Estimated by a model fitted to DFT

1. 3C-SiC in F-43m, Al_Si substitutional defect with the Pd-on-C substitution as its nearest neighbour: ML-estimated HSE06 binding energy (positive if they attract) (Al_Si(0) + Pd_C(+2) → Al_Si–Pd_C(+2)) 1.7 eV
2. α-quartz SiO2, Cu_i interstitial beside a vacant Si site: estimated HSE06 defect-pair binding energy for v_Si(-1) + Cu_i(+1) → v_Si–Cu_i(0) 4.48 eV
3. alpha-quartz GeO2, nearest-neighbor pair of a magnesium atom occupying a germanium site and a Hf_Ge substitution: estimated HSE06 energy released by the reaction Hf_Ge(0) + Mg_Ge(-1) → Hf_Ge–Mg_Ge(-1) 0.55 eV
4. Si (elemental silicon), substitutional In impurity next to the vanadium interstitial: ML-estimated HSE06 binding energy (positive if they attract) (In_Si(-1) + vanadium_i(+2) → In_Si–vanadium_i(+1)) 1.12 eV
5. Hf0.5Zr0.5O2 in hafnia's polar orthorhombic form, with Hf and Zr in alternate (001) planes, nearest-neighbor pair of a Cu_i interstitial and sulfur in place of one oxygen atom: ML-predicted HSE06 (remark: shallow levels aren't counted) distance of the +2/+1 level below the conduction band 3.38 eV
6. ZrO2 in P21/c, 0 state of the interstitial Mo atom, monoclinic: ML-estimated r2SCAN long-range migration barrier 2.67 eV
7. h-boron nitride, complex of a vanadium interstitial and a B monovacancy: ML-estimated HSE06 hybrid DFT (remark: shallow levels aren't counted) charge-state transition level (−/2−) under the CBM 0.48 eV
8. zinc-blende GaAs, Ga interstitial beside C in place of one As atom: ML-estimated HSE06 (remark: shallow levels aren't counted) transition level above valence band (+2/0) 0.61 eV
9. β-Ga2O3, diffusing Cr interstitials in charge state +2: ML-r2SCAN migration barrier 0.66 eV
10. HfO2 in Pca21, As on O moving with a neighbouring V_O carrying total charge +1, polar orthorhombic: estimated r2SCAN energy barrier for diffusion (excluding formation) 2.04 eV
11. beta-Si3N4 in P63/m, Ag on the Si sublattice next to the O-on-N substitution: ML-predicted HSE06 energy lowering upon pairing, Ag_Si(0) + O_N(+1) → Ag_Si–O_N(+1) 1.25 eV
12. diamond-cubic Ge, Se on the Ge site beside B replacing a Ge atom: ML-HSE06 E_B (neutral) 1.16 eV